{"compound": "La2O7SrW", "space_group": "P2_1/c", "system": "V_Sr⁰, μ_Sr at the Sr-rich limit", "method": "ML-r2SCAN", "E_f [eV]": 9.12}
{"compound": "AlMgPt", "space_group": "P-62m", "system": "V_Pt⁰, μ_Pt at the Pt-rich limit", "method": "ML-r2SCAN", "E_f [eV]": 2.67}